crystal & method & Schottky barrier to the conduction band [eV] \\
\hline
interface between Al(111) and ZnO(112̄0) & ML-r2SCAN+rVV10 with HSE06 band edges & -0.31 \\
interface between NiAl(110) and LaGaO₃(010) & ML-r2SCAN+rVV10 with HSE06 band edges & 2.40 \\
interface between TiAl(101) and Li₃PO₄(010) & ML-r2SCAN+rVV10 with HSE06 band edges & 3.45 \\
interface between Be(0001) and LaOCl(001) & ML-r2SCAN+rVV10 with HSE06 band edges & 2.83 \\
interface between Ta(110) and LaAlO₃(101̄0) & ML-r2SCAN+rVV10 with HSE06 band edges & 1.38 \\
Al3Sc(111) on KTaO3(110) (cubic perovskite structure) & ML-r2SCAN+rVV10 with HSE06 band edges & -0.51 \\
interface between Au(001) and AlPO₄(101̄2) & ML-r2SCAN+rVV10 with HSE06 band edges & 3.31 \\
interface between Al(001) and NaTaO₃(010) & ML-r2SCAN+rVV10 with HSE06 band edges & 0.05 \\
interface between Ag(001) and LiNbO₃(112̄0) & ML-r2SCAN+rVV10 with HSE06 band edges & 0.69 \\
Zr(0001) on ZnWO4(010) (wolframite structure) & ML-r2SCAN+rVV10 with HSE06 band edges & 0.47 \\
interface between Nb(110) and MgWO₄(010) & ML-r2SCAN+rVV10 with HSE06 band edges & 0.51 \\
Fe(110) on SrMoO4(001) (scheelite structure) & ML-r2SCAN+rVV10 with HSE06 band edges & 0.86 \\
interface between Bi(0001) and CdF₂(111) & ML-r2SCAN+rVV10 with HSE06 band edges & 0.45 \\
interface between NiAl(110) and La-terminated La₂SiO₅(010) & ML-r2SCAN+rVV10 with HSE06 band edges & 2.22 \\
interface between Rh(001) and CdF₂(110) & ML-r2SCAN+rVV10 with HSE06 band edges & 0.87 \\
interface between TiN(001) and LiYF₄(101) & ML-r2SCAN+rVV10 with HSE06 band edges & 2.59 \\